We used a machine-learned model to estimate what the named method would give for every value below; these are not calculations or measurements. Some random noise has been added.

Our surrogate HSE06 estimate of the binding energy (positive if they attract) (between neutral defects) for a pair made of a substitutional Li atom and a Co interstitial in silicon-I is about 2.56 eV.
Method: surrogate HSE06; property: E$_{b}$ (neutral pair from neutral constituents, energy released on pairing); structure: a substitutional vanadium impurity at the Ge site adjacent to a substitutional Re impurity at the Ge site in zinc-blende Si$_{0.5}$Ge$_{0.5}$ (F-43m, ordered alloy phase); value: about 0.9 eV.
[surrogate HSE06] The E_bind (neutral pair from neutral constituents, energy cost of separating the pair) for Coᵢ–Sr_Ge in diamond-cubic Ge is 1.7 eV.
In the surrogate HSE06 description of Br on Si's site next to interstitial C in diamond cubic Si (Fd-3m), the binding energy E_b for neutral pair from neutral constituents (energy released on pairing) is 1.75 eV.
